Predictions of a model fitted to DFT for known or invented materials (not calculations):

When the YGe/InP(110) interface is calculated with ML-r2SCAN meta-GGA, the interface energy E_int is -0.45 J/m2.